Estimates for ideal, clean interfaces

crystal	method	interfacial work of separation [J/m^2]
Pm-3m NbIr3(110) on P63/mcm Hf5Si3(10-10)	ML-estimated r2SCAN+rVV10	6